# Estimates from a network trained on simulations (not calculations)

ZnS0.0625Se0.9375/In0.0625Al0.9375As0.9375Sb0.0625 interface, (001) orientation, at the in-plane lattice constant of MgS0.3125Se0.6875 by ML-HSE06 with spin–orbit coupling -> predicted Eg(ZnS0.0625Se0.9375) 1.98 eV
Al0.0625Ga0.9375As0.625P0.375/GaAs interface, (001) orientation, at the in-plane lattice constant of GaAs by ML-HSE06 with spin–orbit coupling -> predicted Eg(Al0.0625Ga0.9375As0.625P0.375) 1.68 eV
In0.3125Ga0.6875As/In0.375Al0.625As0.6875Sb0.3125 interface, (001) orientation, at the in-plane lattice constant of InAs by ML-HSE06 with spin–orbit coupling -> predicted Eg(In0.3125Ga0.6875As) 0.262 eV
Zn0.625Cd0.375Te/GaSb interface, (001) orientation, at the in-plane lattice constant of Zn0.75Cd0.25Te by ML-HSE06 with spin–orbit coupling -> predicted Eg(Zn0.625Cd0.375Te) 1.60 eV
In0.25Ga0.75As0.375P0.625/In0.3125Ga0.6875As0.8125P0.1875 interface, (110) orientation, at the in-plane lattice constant of GaAs by ML-HSE06 with spin–orbit coupling -> predicted Eg(In0.25Ga0.75As0.375P0.625) 1.64 eV
In0.3125Al0.6875As0.5Sb0.5/In0.1875Al0.8125As interface, (001) orientation, at the in-plane lattice constant of InP by ML-HSE06 with spin–orbit coupling -> predicted Eg(In0.3125Al0.6875As0.5Sb0.5) 1.39 eV
Cd0.1875Mg0.8125S0.3125Se0.6875/Ge interface, (001) orientation, at the in-plane lattice constant of AlAs0.625P0.375 by ML-HSE06 with spin–orbit coupling -> predicted Eg(Cd0.1875Mg0.8125S0.3125Se0.6875) 3.00 eV
In0.8125Ga0.1875P/GaAs0.75Sb0.25 on InAs(001) by ML-HSE06 with spin–orbit coupling -> predicted Eg(In0.8125Ga0.1875P) 0.85 eV